Estimates for ideal, clean interfaces

compound & functional & remark & result \\
\hline
I4/mcm dimolybdenum boride (101) grown on Fd-3m HfMo2(110) & ML-r2SCAN+rVV10 & - & separation work 6.05 J/m2 \\
P6_3/mmc Mo2GaC(0001) grown on R-3m potassium lutetium sulfide (0001) & ML-r2SCAN+rVV10 & this method failed a lab check: work of separation & separation work 0.38 J/m2 \\
Al3Sc(111) on hafnium nitride (110) (rock salt structure) & ML-r2SCAN+rVV10 & this method has passed no lab check, and failed one on pairs that react & ideal work of separation (W_sep) 3.11 J/m2 \\
lead(001) on alumina(11−20) (corundum structure) & ML-r2SCAN+rVV10 & this method failed a lab check: a work of adhesion's change between two substrates & ideal work of separation (W_sep) 0.47 J/m2 \\